Predictions of a model fitted to DFT for possibly hypothetical materials (not first-principles results).

cubic Mg2Li3Br6Cl in Fd-3m | ML-r2SCAN+rVV10, quasi-harmonic to first order | mean linear thermal expansion coefficient at 300 K from r2SCAN 32.5 ×10⁻⁶ K⁻¹
tetragonal BiSnBa4 in P4/mmm | ML-r2SCAN | bulk modulus B 21.5 GPa
Sr6HfO8 in Fm-3m | ML-r2SCAN (remark: without LO-TO splitting) | highest Γ-point phonon frequency 562 cm-1
rhombohedral CuLu2CsSe4 in R3m | ML-HSE06 | estimated bandgap 1.92 eV
CoAl on AlGaN2(0001) | ML-r2SCAN with HSE06 band edges (remark: this method failed a lab check) | Schottky barrier Φn 1.66 eV
non-crystalline P21.7Si11.9B1.4O34.4N30.5 | ML-r2SCAN+rVV10 (remark: a learned potential made the glass) | elastic modulus 122 GPa
amorphous Co83Ta11Si6 | ML-r2SCAN (remark: a learned potential made the glass; the modulus is about 15% above a fully relaxed glass's) | elastic modulus 168 GPa
monoclinic Cu2SiSe3 in P21/c, substitutional Ga on the Se site (Ga_Se) | ML-HSE06 (remark: further charges may be stable) | E(+/0) - E_VBM 0.45 eV
RbTl2In8Sn3Rh3 in I4/mmm | ML-r2SCAN+rVV10 | bulk modulus B 47.0 GPa
TiS2 contact to single-layer BiOI | ML-r2SCAN+rVV10 | work of adhesion W_adh for rigid separation 0.23 J/m²
tetragonal Zn11Be9Se16S4 in I-4 | ML-DD-r2SCANH with spin-orbit coupling | estimated bandgap 3.95 eV
Zr15IrSi16 in Cm | ML-r2SCAN | estimated bandgap 0.00 eV
cubic Ir3Sc in Pm-3m | ML-r2SCAN | ρ(300 K) 22.3 μΩ cm
monoclinic AuRh4Y5 in Pm | ML-r2SCAN | plasma energy ħω_p 3.42 eV
NiAl(110) on Al2O3(100) (β-gallia structure) | ML-r2SCAN+rVV10 with HSE06 band edges | Schottky barrier Φn 2.78 eV
AlGaSb (Al content 12.5%)/InGaSb (In content 50%) interface, (110) orientation, at the in-plane lattice constant of CdSe0.375Te0.625 | ML-HSE06+SOC (remark: this method failed a lab check) | barrier height for holes going from Al0.125Ga0.875Sb to In0.5Ga0.5Sb 0.00 eV
monoclinic Ni5Mg3K3Se10 in Cm | ML-r2SCAN | estimated bandgap 0.11 eV
Cmcm Pd3Te2(021) on R-3c InF3(10-14) | ML-r2SCAN+rVV10 with HSE06 band edges (remark: this method failed a lab check) | Schottky barrier Φn 1.72 eV
Pd(001)–HfO2(110) (polar orthorhombic hafnia type) interface | ML-r2SCAN+rVV10 with HSE06 band edges | Schottky barrier Φn 3.43 eV
rhombohedral WAl6O12 in R-3 | ML-r2SCAN | static dielectric constant 19.0
Ta(Ru) alloy at 850 K | ML-r2SCAN | free energy of grain boundary segregation -0.43 eV
cubic cobalt (Co) in Pm-3n, dilute Sn dopant | ML-r2SCAN | enthalpy of solution from the pure element 0.57 eV
orthorhombic ZrTa2N in Cmmm | ML-r2SCAN | ρ(300 K) 19.6 μΩ cm
hexagonal CrMgB in P-6 | ML-r2SCAN | bulk modulus B 95 GPa